Estimates, from a fitted model

Columns: ML-estimated polycrystalline Young's modulus [gigapascals]; ML-estimated Debye temperature [K]; ML-estimated volume per atom [Å³]; ML-estimated compression modulus [GPa]; ML-estimated highest optical phonon frequency [cm-1]
Ni$_{0.8}$Cu$_{0.2}$: 202, 439, 11.0, 175, 289
Co2Cl: 62, 269, 15.6, 57, 339
Ta$_4$IrC$_3$ [P6$_3$/mmc, no. 194]: 387, 417, 12.3, 308, 668
CuHoSeO: 100, 273, 16.3, 95, 494
BaGd$_2$Nd$_2$O$_7$ [I4/mmm, no. 139]: 153, 370, 15.9, 121, 625
Zn2.98Y0.02Sb2 [P-3m1]: 46.2, 200, 24, 50, 189
V$_{0.9}$Mo$_{0.1}$N$_{1.03}$: 411, 751, 9.0, 287, 562
Nb$_2$SnO: 151, 292, 16.0, 152, 492
Zr0.94Y0.06O1.971 [P42/nmc]: 207, 529, 11.4, 186, 691
Y$_2$Dy$_2$Lu$_2$Si$_6$O$_{21}$: 174, 499, 12.8, 159, 1065